crystal  symmetry  theory  formation energy [eV/atom]
CeTlLiBr₆  P2₁2₁2₁  ML-r2SCAN+rVV10  -1.58
LuTbBr₃  C2/m  ML-rev-vdW-DF2  -1.53